formula & symmetry & system & functional & remark & formation energy with Fermi level in mid gap [eV] \\
\hline
tetragonal ordered Sr$_{0.75}$Ca$_{0.25}$HfSe$_3$ & #83 & Si-for-Se substitution ($\mathrm{Si_{Se}}$), in the growth that favours it most & ML-r2SCAN+rVV10 with HSE06 band edges & further charges may be stable & 2.37 \\